Estimates, from a fitted model

Each compound, then its ML-estimated formation enthalpy [eV/at.]
Ce$_5$NiSn$_3$ -0.74
Br$_7$Se$_2$Tl$_3$ -0.57
Fe$_3$Hf -0.21
Cu2RbBO3F2 -2.01
F$_6$Rb$_2$Te -2.57
Ti$_{0.965}$P$_{0.0544}$As$_{0.0136}$O$_{1.967}$ -3.22
Br$_3$Lu -2.12
FOSm -4.18
Ge$_3$In$_4$O$_{12}$ -1.95
cubic Sn$_{24}$Sr$_5$ (space group I-43m) -0.34
orthorhombic O$_2$P (space group Pmma) -2.16
Ca$_{14}$Sn$_{19}$ -0.59
Au$_3$O$_{14}$Sb$_3$Zn$_2$ -1.09
Ca$_3$H$_6$O$_{13}$Re$_2$ -1.93
AsPPrTb -1.69
Br$_3$Eu -2.03